Estimates for ideal, clean interfaces

With surrogate r²SCAN+rVV10, we obtain for R-3c Al2O3(01-12) on P63/mmc Na3Sb(10-10) an ideal work of separation (W_sep) of 0.71 J/m2.
With surrogate r²SCAN+rVV10, we obtain for rhombohedral CuAlO2(01-12)/cubic Cu3TaSe4(100) an ideal work of separation (W_sep) of 0.58 J/m2.
Calculations on monoclinic MoO2(100)/cubic Co2MnGa(110) with surrogate r²SCAN+rVV10 yield an ideal work of separation (W_sep) of 2.02 J/m2.
Calculations on the SiO2(001) (α-cristobalite structure)/La(001) interface with surrogate r²SCAN+rVV10 (remark: this method failed a lab check: a work of adhesion's change between two substrates) yield a separation work of 2.93 J/m2.
With surrogate r²SCAN+rVV10, we obtain for P63/mcm Ti5Si3(10-10) on I-42d CuGaS2(110) (remark: this method failed a lab check: work of separation) an ideal work of separation (W_sep) of 2.8 J/m2.
With surrogate r²SCAN+rVV10, we obtain for cubic Laves phase MgCu2(111)/rhombohedral SnSb2Te4(0001) (remark: this method failed a lab check: work of separation) an ideal work of separation (W_sep) of 1.17 J/m2.
With surrogate r²SCAN+rVV10, we obtain for Ag(111) on SrMoO4(001) (scheelite structure) (remark: this method failed a lab check: a work of adhesion's change between two substrates) a separation work of 0.49 J/m2.
With surrogate r²SCAN+rVV10, we obtain for cubic Nb3Ge(111)/hexagonal Dy(0001) an ideal work of separation (W_sep) of 3.15 J/m2.
With surrogate r²SCAN+rVV10, we obtain for Pm-3m MgAu(100) on Cmce Ga(111) an ideal work of separation (W_sep) of 1.81 J/m2.
With surrogate r²SCAN+rVV10, we obtain for monoclinic Al2O3(100)/cubic ZrOS(100) an ideal work of separation (W_sep) of 1.32 J/m2.
With surrogate r²SCAN+rVV10, we obtain for NaCl-type HgPo(110)/cubic TaIr3(110) an ideal work of separation (W_sep) of 2.96 J/m2.
With surrogate r²SCAN+rVV10, we obtain for cubic ZrRh3(111)/rhombohedral SnSb2Te4(0001) (remark: this method failed a lab check: work of separation) an ideal work of separation (W_sep) of 2.21 J/m2.
Calculations on rhombohedral As(0001)/hexagonal TaSi2(10-10) with surrogate r²SCAN+rVV10 yield an ideal work of separation (W_sep) of 1.46 J/m2.
With surrogate r²SCAN+rVV10, we obtain for tetragonal ZrSiS(001)/cubic TaN(100) an ideal work of separation (W_sep) of 1.33 J/m2.
With surrogate r²SCAN+rVV10, we obtain for monoclinic NbAs2(001)/tetragonal SnO2(100) (remark: this method failed a lab check: work of separation) an ideal work of separation (W_sep) of 2.82 J/m2.
Calculations on R-3c Ni3C(10-14) on P63/mcm Sc5Si3(10-10) with surrogate r²SCAN+rVV10 yield an ideal work of separation (W_sep) of 4.34 J/m2.